These calculated values have been blurred a little, so none is exact

formula & space group & system & functional & remark & result \\
\hline
A-type lanthanum oxide & - & vacancy–Sr complex (V_O–Sr_La) & approximate HSE & - & (+1/0) thermodynamic transition level above the valence band edge 3.99 eV \\
InGaZnO4 & P2/m & N on O's site next to N on O's site, an ordered alloy & approximate HSE & - & binding energy of the complex for (N_O-N_O)[-2] formed from N_O[-1] + N_O[-1] (energy cost of separating the pair) -0.43 eV \\
gallium nitride & - & vacancy–Al complex (V_Ga–Al_Ga) & approximate HSE & - & binding energy of the complex for (Al_Ga-V_Ga)[-2] formed from Al_Ga[0] + V_Ga[-2] (energy cost of separating the pair) 0.17 eV \\
yttrium fluoride & Pnma & migration of the Al interstitial, orthorhombic, q=+1 & approximate r²SCAN & - & energy barrier for migration along [0 1 0] 0.88 eV \\
polar orthorhombic hafnium oxide & Pca21 & Sr–Si complex (Sr_Hf–Si_Hf) & approximate HSE & some electrons of Si_Hf–Sr_Hf(-4) may be the host's own & binding energy of the complex for (Si_Hf-Sr_Hf)[-4] formed from Si_Hf[-2] + Sr_Hf[-2] (energy cost of separating the pair) 0.12 eV \\
fluorite calcium fluoride & - & F–La complex (F_i–La_Ca) & approximate HSE & the host may rearrange around F_i(+1) & binding energy of the complex for Fermi level at the host's own trapped hole's level (energy cost of separating the pair) -0.66 eV \\
alpha-alumina & - & vacancy–Ge complex (V_Al–Ge_Al) & approximate HSE & Ge_Al–v_Al can rearrange into a lower defect; v_Al can rearrange into a lower defect & binding energy of the complex for (Ge_Al-V_Al)[+1] formed from Ge_Al[+1] + V_Al[0] (energy cost of separating the pair) 0.27 eV \\
quartz (silica) & P3221 & S–C complex (S_O–C_Si) & approximate HSE & C_Si–S_O can rearrange into a lower defect & (0/-1) thermodynamic transition level below the conduction band edge 0.03 eV \\
aluminum nitride & - & H–Li complex (H_i–Li_Al) & approximate HSE & - & (+1/0) thermodynamic transition level above the valence band edge 0.33 eV \\
cadmium telluride & - & Ga–Ga complex (Ga_Cd–Ga_Cd) & approximate HSE & - & (+2/0) thermodynamic transition level below the conduction band edge 0.38 eV \\
4H-silicon carbide & P63mc & vacancy–Sc complex (V_Si–Sc_Si) & approximate HSE & Sc_Si–v_Si(-2) can rearrange into a lower defect; Sc_Si–v_Si(-3) can rearrange into a lower defect; Sc_Si–v_Si can rearrange into a lower defect & (-2/-3) thermodynamic transition level below the conduction band edge 0.3 eV \\
gallium arsenide & - & Mg–C complex (Mg_Ga–C_As) & approximate HSE & - & binding energy of the complex for Fermi energy at mid-gap (energy cost of separating the pair) -0.31 eV \\
bixbyite indium oxide & Ia-3 & H–vacancy complex (H_i–V_In) & approximate HSE & - & binding energy of the complex for (V_In-H_i)[-2] formed from V_In[-3] + H_i[+1] (energy cost of separating the pair) 2.53 eV \\
diamond cubic Si & Fd-3m & Bi on Si's site next to Ge on Si's site & approximate HSE & - & binding energy of the complex for neutral defects (energy cost of separating the pair) 0.26 eV \\
magnesium oxide & - & Li–Ga complex (Li_Mg–Ga_Mg) & approximate HSE & - & binding energy of the complex for (Ga_Mg-Li_Mg)[-2] formed from Ga_Mg[-1] + Li_Mg[-1] (energy cost of separating the pair) -0.4 eV \\
indium phosphide & - & Si–S complex (Si_In–S_P) & approximate HSE & - & binding energy of the complex for neutral defects (energy cost of separating the pair) -0.56 eV \\
h-boron nitride & - & Mg–Al complex (Mg_B–Al_B) & approximate HSE & Al_B–Mg_B(+1) has rearranged away from the named sites; Al_B–Mg_B(0) has rearranged away from the named sites & (+1/0) thermodynamic transition level above the valence band edge 0.99 eV \\
zinc-blende GaP & F-43m & Cd on Ga's site next to S on P's site & approximate HSE & - & binding energy of the complex for neutral defects (energy cost of separating the pair) 3.08 eV \\
molybdenite (molybdenum disulfide) & P63/mmc & Se–O complex (Se_S–O_S) & approximate HSE & - & binding energy of the complex for neutral defects (energy cost of separating the pair) -0.13 eV \\
β-silicon nitride & P63/m & Ti–C complex (Ti_Si–C_Si) & approximate HSE & - & binding energy of the complex for (C_Si-Ti_Si)[0] formed from C_Si[0] + Ti_Si[0] (energy cost of separating the pair) 0.51 eV \\
lanthanum aluminate & R-3c & migration of the As interstitial, rhombohedral, q=-1 & approximate HSE & r2SCAN's barrier changed by -0.35 eV from the smaller supercell to the larger, so it may not be converged in the cell's size & barrier to long-range migration in three dimensions 0.8 eV \\